Values estimated by a neural network for materials that may not exist:

Pbam Ti9Se2(010) on F-43m BeS(100), fit 2; ML-r²SCAN+rVV10 with HSE06 band edges (remark: this method failed a lab check); ΦBn: 1.45 eV
W (111) [Pm-3n] on top of Ga₂O₃ (0001) [R-3c]; ML-r²SCAN+rVV10 with HSE06 band edges (remark: this method failed a lab check); ΦBn: 0.80 eV
P4132 Ta3Al2C(100) on I41/amd YVO4(100); ML-r²SCAN+rVV10 with HSE06 band edges (remark: this method failed a lab check); ΦBn: 0.37 eV
Nb₃Au (111) [Pm-3n] on top of LaCuOSe (101) [P4/nmm]; ML-r²SCAN+rVV10 with HSE06 band edges (remark: this method failed a lab check); ΦBn: 1.20 eV
NiB (010) [Cmcm] on top of LuN (100) [Fm-3m]; ML-r²SCAN+rVV10 with HSE06 band edges (remark: this method failed a lab check); ΦBn: 0.19 eV
Al (100) [Fm-3m] on top of FeP₂ (010) [Pnnm]; ML-r²SCAN+rVV10 with HSE06 band edges (remark: this method failed a lab check); ΦBn: 0.27 eV
V₃B₂ (110) [P4/mbm] on top of ZnSnF₆ (01-12) [R-3]; ML-r²SCAN+rVV10 with HSE06 band edges (remark: this method failed a lab check); ΦBn: 0.41 eV
Zn (0001) [P6₃/mmc] on top of PbTiO₃ (100) [P4mm]; ML-r²SCAN+rVV10 with HSE06 band edges (remark: this method failed a lab check); ΦBn: 0.49 eV
La₂BiO₂ (101) [I4/mmm] on top of Bi₂Te₂Se (0001) [R-3m]; ML-r²SCAN+rVV10 with HSE06 band edges (remark: this method failed a lab check); ΦBn: -0.84 eV
TaN (10-10) [P-62m] on top of B₄C (010) [Cm]; ML-r²SCAN+rVV10 with HSE06 band edges (remark: this method failed a lab check); ΦBn: 2.30 eV
Ti₅Si₃ (10-10) [P6₃/mcm] on top of SiB₃ (110) [Imma]; ML-r²SCAN+rVV10 with HSE06 band edges (remark: this method failed a lab check); ΦBn: 0.80 eV
ZrSi (001) [Cmcm] on top of KCl (100) [Fm-3m]; ML-r²SCAN+rVV10 with HSE06 band edges (remark: this method failed a lab check); ΦBn: 1.66 eV
Pnma Ru2Si(010) on P-3m1 ZrS2(0001); ML-r²SCAN+rVV10 with HSE06 band edges (remark: this method failed a lab check); ΦBn: 0.25 eV
Fm-3m Pb(100) on Fm-3m CaS(100); ML-r²SCAN+rVV10 with HSE06 band edges (remark: this method failed a lab check); ΦBn: 1.19 eV
NbAs (001) [I4₁md] on top of Sr₃BiN (110) [Pm-3m]; ML-r²SCAN+rVV10 with HSE06 band edges (remark: this method failed a lab check); ΦBn: 0.35 eV
Ti₅Si₃ (10-10) [P6₃/mcm] on top of Mg₂Sn (110) [Fm-3m]; ML-r²SCAN+rVV10 with HSE06 band edges (remark: this method failed a lab check); ΦBn: 0.08 eV